compound	space group	theory	remark	result
Ti host with H solute at T = 450 K	-	ML-DFT (r2SCAN)	-	grain boundary segregation free energy 0.00 eV
GeSn (9.375% Sn)/HgZnS (37.5% Hg) heterostructure on GaAs(110)	-	ML-HSE06 with spin–orbit coupling	this method failed a lab check	valence band lineup (Ge0.90625Sn0.09375 measured from Hg0.375Zn0.625S) 1.77 eV
NaCa2Se	P4/nmm	ML-DFT (r2SCAN)	-	electron-phonon resistivity at 300 K 16.1 μΩ·cm
Ni(111) on ruthenium diboride-structured RuB2(210)	-	ML-r²SCAN+rVV10	this method failed a lab check	work of interfacial separation per unit area 3.92 J/m²